Surrogate-model predictions

Crystal & Theory & Remark & Work of separation [J/m2] \\
\hline
TiH$_2$(101) on cubic SrZrO$_3$(100) & surrogate r²SCAN+rVV10 & this method failed a lab check: work of separation & 1.16 \\
VB(010) on LaCuO$_3$(01$\bar{1}$2) & surrogate r²SCAN+rVV10 & - & 6.28 \\
Pm-3m VTc(110) on P4mm BaTiO3(100) & surrogate r²SCAN+rVV10 & this method failed a lab check: work of separation & 2.53 \\
TaSe$_3$(001) on trigonal La$_2$O$_3$(0001) & surrogate r²SCAN+rVV10 & this method failed a lab check: work of separation & 0.49 \\